Machine-learning estimates, not calculations

Calculations on Rh(111)/HfSi(111) with ML-estimated r2SCAN+rVV10 (remark: this method has passed no lab check, and failed one on pairs that react) yield a work of separation of 4.7 J/m².
With ML-estimated r2SCAN+rVV10, we obtain for Au(111) [Fm-3m]/GeTe(11-20) [R3m] (remark: this method failed a lab check: work of separation) a work of separation of 1.1 J/m².
With ML-estimated r2SCAN+rVV10, we obtain for TiAl(110) [P4/mmm]/Sr4P2O(101) [I4/mmm] (remark: this method failed a lab check: work of separation) a work of separation of 1.2 J/m².
Calculations on ScNbO4(010) [P2/c]/Mg2SiO4(010) [Pnma] with ML-estimated r2SCAN+rVV10 yield a work of separation of 1.8 J/m².
Calculations on NbSe2(0001) [P6_3/mmc]/LuMg(111) [Pm-3m] with ML-estimated r2SCAN+rVV10 yield a work of separation of 2.4 J/m².
With ML-estimated r2SCAN+rVV10, we obtain for NbGe2(10-10) [P6_222]/Zr5Al3C(10-10) [P6_3/mcm] a work of separation of 3 J/m².
With ML-estimated r2SCAN+rVV10, we obtain for HfRu(111) [Pm-3m]/Ni3C(01-12) [R-3c] a work of separation of 4.7 J/m².
With ML-estimated r2SCAN+rVV10, we obtain for Ir2P(111) [Fm-3m]/Al(110) [Fm-3m] a work of separation of 3.9 J/m².
With ML-estimated r2SCAN+rVV10, we obtain for Sc(0001)/YF3(111) (remark: this method failed a lab check: a work of adhesion's change between two substrates) a work of separation of 1.2 J/m².
With ML-estimated r2SCAN+rVV10, we obtain for Sc5Ge3(10-10) [P6_3/mcm]/LaH2(110) [Fm-3m] a work of separation of 1.6 J/m².
With ML-estimated r2SCAN+rVV10, we obtain for BaNbO3(110) [Pm-3m]/Sc2C(10-10) [P-3m1] a work of separation of 2 J/m².
Calculations on Cd(10-11) [P6_3/mmc]/SrCaGe(001) [Pnma] with ML-estimated r2SCAN+rVV10 (remark: this method failed a lab check: work of separation) yield a work of separation of 1.3 J/m².
Calculations on NiSb2(110) [Pnnm]/ZnSnAs2(110) [I-42d] with ML-estimated r2SCAN+rVV10 (remark: this method failed a lab check: work of separation) yield a work of separation of 1.3 J/m².
Calculations on ErMg(110) [Pm-3m]/B6P(10-11) [R-3m] with ML-estimated r2SCAN+rVV10 (remark: this method failed a lab check: work of separation) yield a work of separation of 3.8 J/m².
With ML-estimated r2SCAN+rVV10, we obtain for MgI2(0001) [P-3m1]/BaCO3(001) [Pnma] a work of separation of 0.2 J/m².
Calculations on YPt3(111) [Pm-3m]/Rb2Se(111) [Fm-3m] with ML-estimated r2SCAN+rVV10 (remark: this method failed a lab check: work of separation) yield a work of separation of 1 J/m².